orthorhombic GdTaO3 (space group Pnma, No. 62) / ML-HSE06, on the structure from r2SCAN / ε_inf: 6.34
hexagonal CaRh3Tl5 (space group P6/mmm, No. 191), (0001) surface / ML-DFT (r2SCAN) / electron work function: 3.53 eV
monoclinic vanadium dioxyfluoride (space group Cc, No. 9) / ML-GW (G₀W₀@r2SCAN) / estimated energy gap: 3.30 eV
W0.96Zn0.04O2.92 glass / ML-r2SCAN+rVV10 (remark: a learned potential made the glass) / density (d): 5.38 g/cc
amorphous Si25Se58Te17 / ML-r2SCAN+D3 (remark: a learned potential made the glass) / estimated bandgap without tail states: 1.78 eV
boron titanium silicon oxynitride glass (Ti/(B+Ti+Si) = 0.23, Si/(B+Ti+Si) = 0.15, N/(N+O) = 0.32) / ML-r2SCAN+rVV10 (remark: a learned potential made the glass) / density (d): 2.59 g/cc
HgS/In0.0625Al0.625Ga0.3125As interface, pseudomorphic on Zn0.125Cd0.875S(001) / ML-HSE06 + SOC (remark: this method failed a lab check) / VBM of the first layer relative to the second layer: -0.33 eV
Mg2Th3O8 (space group C2/m) / ML-hybrid DFT (HSE06) / estimated energy gap: 5.31 eV
orthorhombic K2AuAs (space group Cmcm, No. 63), gold vacancy (V_Au) diffusion, ion charge: 1, path: the easiest / ML-r2SCAN+rVV10 on a learned potential's paths / migration energy: 1.05 eV
P4mm BaTiO3(100) on P213 RuSi(110) / ML-r2SCAN+rVV10 (remark: this method failed a lab check) / separation work: 1.65 J/m^2
Sr3TaAlMo2O13 (space group P21/c) / ML-r2SCANh (remark: without LO-TO splitting) / top zone-centre optical mode: 955 cm^-1
orthorhombic CoBiS3 (space group Cmc2_1, No. 36) / ML-hybrid DFT (HSE06) / estimated energy gap: 0.52 eV